{"formula": "K3GaAs2", "sg": "P-1, triclinic", "case": "germanium atom occupying an arsenic lattice site, defect formation energy minimized over growth conditions", "xc": "ML-r²SCAN+rVV10 with HSE06 band edges", "remark": "further charges may be stable", "defect formation energy E^f for a mid-gap Fermi level [eV]": 0.7}
{"formula": "amorphous Ge12S77In11", "xc": "ML-r²SCAN with HSE06's shift", "remark": "a learned potential made the glass; this method failed a lab check", "estimated Tauc gap energy ET [eV]": 2.1}